Calculated results with some random noise added

Q: What does approximate DFT-HSE06 give for Ca on Ga's site next to a vacancy of N in wurtzite GaN (P63mc)?
A: The transition level above valence band (+1/0) is 0.85 eV.

Q: What does approximate DFT-HSE06 give for Li on Ga's site next to Si on Ga's site in beta-Ga2O3 (C2/m)?
A: The transition level above valence band (+1/0) is 1.01 eV.

Q: What does approximate DFT-HSE06 give for the O-As pair (O$_{C}$–As$_{Si}$) in 4H-SiC (P6$_{3}$mc, #186)?
A: The binding energy (positive if they attract) (Fermi level at the valence band's top) is -1.52 eV.

Q: What does approximate DFT-HSE06 give for the Sr-Si pair (Sr$_{Hf}$–Si$_{Hf}$) in baddeleyite-type HfO$_{2}$ (remark: the host may rearrange around Si_Hf–Sr_Hf(+1); a lower state of Si_Hf–Sr_Hf(+1) may be missing; the host may rearrange around Sr_Hf(0))?
A: The binding energy (positive if they attract) (Si_Hf(+1) + Sr_Hf(0) → Si_Hf–Sr_Hf(+1)) is 1.63 eV.

Q: What does approximate DFT-HSE06 give for the vacancy-Ge pair (V$_{Si}$–Ge$_{Si}$) in β-Si$_{3}$N$_{4}$ (remark: Ge_Si–v_Si can rearrange into a lower defect; v_Si can rearrange into a lower defect)?
A: The binding energy (positive if they attract) (between neutral defects) is 0.18 eV.

Task: estimate the approximate DFT-HSE06 result for the Zn-C pair (Zn$_{Al}$–C$_{Al}$) in sapphire (Al$_{2}$O$_{3}$).
Answer: binding energy (positive if they attract) (C_Al(+2) + Zn_Al(+1) → C_Al–Zn_Al(+3)) 0.85 eV

Task: estimate the approximate DFT-HSE06 result for the F-As pair (F$_{O}$–As$_{Ge}$) in rutile GeO$_{2}$.
Answer: binding energy (positive if they attract) (As_Ge(-1) + F_O(+1) → As_Ge–F_O(0)) 1.16 eV

Q: What does approximate DFT-HSE06 give for Ca on Zr's site next to a vacancy of O in monoclinic ZrO2 (P21/c)?
A: The binding energy (positive if they attract) (Ca_Zr(-2) + v_O(0) → Ca_Zr–v_O(-2)) is -0.24 eV.